Estimated by a model fitted to DFT

We ran ML-predicted HSE06 hybrid DFT on a pair made of a boron-on-silicon substitution and a bromine-on-silicon substitution (BSi–BrSi) in 4H-SiC (space group P63mc) (remark: shallow levels aren't counted) and found that its transition level above valence band (0/-1) is 2.67 eV.